Predictions of a model fitted to DFT for possibly hypothetical materials (not first-principles results).

ML-r2SCAN+rVV10 run on Bi₂SnS₄ (space group R3̄m) finished: gap slope with pressure = -121 meV/GPa
ML-r2SCAN+rVV10 run on CsAgPuS₃ (space group Cmcm) finished: distance to the next valence band of its spin = 0.079 eV